These calculated values have been blurred a little, so none is exact

approximate r2SCAN meta-GGA gives interstitial Ni diffusion in orthorhombic Si2N2O (Cmc21) (q = +1, unpaired electrons: 1) a migration barrier (along [0 0 1]) of 0.29 eV.

approximate HSE06 hybrid DFT gives P on Te's site next to interstitial H in ZnTe (F-43m) a binding energy (positive if they attract) (Fermi level at the conduction band's bottom) of -0.08 eV.